Estimates, from a fitted model

The ML-estimated lattice part of the thermal conductivity associated with Ba0.4Mg0.6Se is 1.9 W/mK.